| Crystal | Space group | System | Method | Remark | Result |
|---|---|---|---|---|---|
| amorphous Si47Sr39La14 oxide | - | - | an ML model of a learned potential | - | ρ_mass 3.9 g/cc |
| Cu23ZnAs7PoS32 | P1, no. 1 | S vacancy (V_S) | ML-r2SCAN with HSE06 band edges | further charges may be stable | (-1/0) CTL above the VBM 0.6 eV |
| amorphous silicon boron oxynitride (Si0.83B0.17O1.254N0.441) | - | - | ML-r2SCAN with HSE06's shift | a learned potential made the glass; this method failed a lab check | estimated optical band gap (Tauc) 5.6 eV |
| Fe5AsTe3 | Cc, no. 9 | - | ML-r²SCAN | - | E_form 0.0 eV atom⁻¹ |
| C12H8AgN3O3Be | P-1, no. 2 | - | ML-r2SCAN+rVV10 | - | hole effective mass 8 mₑ |
| CuTaF8 | P21212 | - | ML-HSE | - | estimated E_gap 3.6 eV |
| InP(001)/ScGa2 interface | - | - | ML-r2SCAN with HSE06 band edges | this method failed a lab check | n-type Schottky barrier height 0.2 eV |
| ZnNiGeO4 | Imma, no. 74 | - | ML-r2SCAN+U | - | shear modulus G 85 GPa |
| Ru2InP | Immm, no. 71 | - | ML-r²SCAN | - | shear modulus G 75 GPa |
| Zr3C2Bi3 | C2/m, no. 12 | - | ML-r2SCAN, quasi-harmonic to first order | - | αV/3 at room temperature (r2SCAN) 11 ppm/°C |
| amorphous Si70Lu30 oxide | - | - | ML-r2SCAN+rVV10 | a learned potential made the glass | energy of formation -3.2 eV atom⁻¹ |
| ZrCu5 on Si(110) | - | - | ML-r²SCAN | - | interface energy E_int 0.4 J/m² |
| crystalline ReRu on amorphous HfO2 with 2 O/nm² between them | - | - | ML-r²SCAN | a learned potential made the glass; this method failed a lab check | EWF 4.6 eV |
| NiPdIn4 | I4/mcm, no. 140 | Pd_Ni + Ni_Pd antisite pair, charge: 0 | ML-r²SCAN | - | antisite pair formation energy (nearby sites) 0.2 eV |
| GaBAs2 | Pna21, no. 33 | carriers: holes | ML-HSE06 with spin-orbit coupling where it matters, averaged at 300 K, over all directions | - | HSE06 mean hole effective mass mh* 0.3 mₑ |
| Mn3Al2Si3 | P-1, no. 2 | - | ML-r2SCAN, quasi-harmonic to first order | - | αV/3 at room temperature (r2SCAN) 12 ppm/°C |
| amorphous silicon hafnium oxynitride (Si0.76Hf0.24O1.556N0.296) | - | - | ML-r2SCAN+rVV10 | a learned potential made the glass | mass density ρm 4.0 g/cc |
| Ba3SrCa2 | P4/mmm, no. 123 | - | ML-r²SCAN | - | E_form 0.0 eV atom⁻¹ |
| Fm-3m Al(111) on P-3m1 BaMg2Bi2(10-11) | - | - | ML-r2SCAN+rVV10 with HSE06 band edges | this method failed a lab check | n-type Schottky barrier height 0.5 eV |
| GaSb/In0.6875Al0.3125As0.75Sb0.25 heterojunction, (001) orientation, at the in-plane lattice constant of In0.3125Ga0.6875Sb | - | - | ML-HSE06 + spin-orbit coupling | this method failed a lab check | ΔEc (In0.6875Al0.3125As0.75Sb0.25 relative to GaSb) -0.4 eV |
| NiFe2Cl6 | C2, no. 5 | - | ML-r2SCAN+U+rVV10 | - | CBM effective mass 14 mₑ |
| BL CrP2S7 | - | - | ML-r2SCAN+rVV10 | this method failed a lab check | ideal work of separation 0.22 J/m² |
| Ag2WO4 | Fd-3m, no. 227 | (111) slab | ML-r²SCAN | - | ionisation energy 5.7 eV |
| rhombohedral Ba3Nb2O8(01-12) with a 2H-AgAlO2(11-20) overlayer, coincidence cell 2 | - | - | ML-r2SCAN+rVV10 with HSE06 band edges | - | ΔEv (AgAlO2 relative to Ba3Nb2O8) 1.5 eV |